Surrogate-model predictions

monoclinic zirconium(IV) oxide (space group P2_1/c), diffusion of zirconium-site boron via zirconium vacancies, -5 charge state; surrogate DFT-r2SCAN; migration barrier 2.37 eV
cadmium(II) telluride, V_Te–F_Te center; surrogate DFT-HSE06; pairing energy for F_Te⁺¹ + V_Te⁰ -> (F_Te–V_Te)⁺¹ (energy released on pairing) 0.51 eV
monoclinic hafnium(IV) oxide (space group P2_1/c), Co_i–N_O center; ML-DFT-HSE06; pairing energy for N_O⁺² + Co_i⁺³ -> (N_O–Co_i)⁺⁵ (energy released on pairing) -0.69 eV
gallium mononitride, Cr_i–Be_i center; ML-estimated DFT-HSE06 (remark: shallow levels aren't counted); (+2/+1) level relative to the valence band maximum 2.96 eV